Machine-learning estimates, not calculations

Co<sub>2</sub>FeAl (111) on top of BaNb<sub>4</sub>O<sub>6</sub> (001) | ML-r2SCAN+rVV10 | work of separation 2.18 J/m²
In (101) on top of AgLaOS (001) | ML-r2SCAN+rVV10 (remark: this method failed a lab check: work of separation) | work of separation 1.45 J/m²
WC (10-11) on top of trigonal GeO<sub>2</sub> (10-10) | ML-r2SCAN+rVV10 (remark: this method failed a lab check: work of separation) | work of separation 3.85 J/m²
W<sub>2</sub>B (101) on top of Ti<sub>5</sub>Al<sub>2</sub>C<sub>3</sub> (0001) | ML-r2SCAN+rVV10 | work of separation 5.09 J/m²
Ru (0001) on top of VRh<sub>3</sub> (110) | ML-r2SCAN+rVV10 | work of separation 4.82 J/m²
HfSi (210) on top of ferroelectric orthorhombic HfO<sub>2</sub> (100) | ML-r2SCAN+rVV10 (remark: this method failed a lab check: work of separation) | work of separation 1.73 J/m²
SiB<sub>3</sub> (100) on top of GaSb (110) | ML-r2SCAN+rVV10 | work of separation 2.16 J/m²
CuS<sub>2</sub> (110) on top of ZrTe<sub>3</sub> (001) | ML-r2SCAN+rVV10 | work of separation 0.35 J/m²
LiRhO<sub>2</sub> (0001) on top of HgI<sub>2</sub> (001) | ML-r2SCAN+rVV10 | work of separation 0.43 J/m²
P-3m1 La2O2S(01-11) on Fm-3m Rb2O(110) | ML-r2SCAN+rVV10 | work of separation 0.7 J/m²
LaNi<sub>2</sub> (100) on top of NaHF<sub>2</sub> (11-20) | ML-r2SCAN+rVV10 (remark: this method failed a lab check: work of separation) | work of separation 0.85 J/m²
MoP<sub>2</sub> (010) on top of TlBiTe<sub>2</sub> (10-14) | ML-r2SCAN+rVV10 (remark: this method failed a lab check: work of separation) | work of separation 0.63 J/m²